Estimated by a model fitted to DFT

compound; space group; case; functional; result
wurtzite ZnO; -; nearest-neighbor pair of nitrogen at an oxygen site and substitutional fluorine on the oxygen sublattice; estimated HSE06; binding energy (positive if they attract) (Fermi level at the valence band's top) -1.25 eV
rhombohedral LaAlO3; R-3c; Na on Al's site next to a vacancy of La; ML-predicted HSE06; binding energy (positive if they attract) (Na_Al(0) + v_La(-3) → Na_Al–v_La(-3)) 1.17 eV
CaF2; Fm-3m; Ba on Ca's site next to Hf on Ca's site; ML-estimated HSE06; pair binding energy at total charge +2 0.2 eV
diamond cubic Si; -; extra, interstitial Li atom beside an As atom occupying a Si site; ML-estimated HSE06; pair binding energy at total charge 0 0.04 eV
polar orthorhombic HfO2; -; In_Hf-Mg_Hf complex; ML-predicted HSE06; E_B (neutral) 0.99 eV
monoclinic ZrO2; P21/c; C_Zr-K_i complex; estimated HSE06; binding energy of the complex formed via C_Zr(-2) + K_i(+1) → C_Zr–K_i(-1) 1.57 eV
4H-SiC; -; Mg on Si's site next to interstitial Li; ML-predicted HSE06; binding energy in the neutral charge state 3.62 eV
bulk 2H-MoS2; -; Al on Mo's site next to Li on Mo's site; ML-predicted HSE06; binding energy of the neutral pair 1.05 eV
hafnon (hafnium(IV) silicate); -; pair made of substitutional beryllium on the hafnium site and vanadium at an interstitial site; ML-HSE06; association energy (EF at the VBM, positive if bound) 1.67 eV
HfZrO4; Pc; Cu atom occupying a Hf site next to Cu substituting for Zr, an ordered alloy; surrogate HSE06; energy lowering upon pairing, Cu_Hf(-1) + Cu_Zr(-1) → Cu_Hf–Cu_Zr(-2) 0.94 eV
tetragonal SrTiO3; -; first-neighbour pair formed by a single Na interstitial and substitutional Cd on the Ti site; ML-estimated HSE06; neutral complex dissociation energy 2.69 eV
zinc-blende GaAs; -; S_As-Na_i pair; ML-predicted HSE06; complex binding energy with E_F at the conduction band's bottom 0.04 eV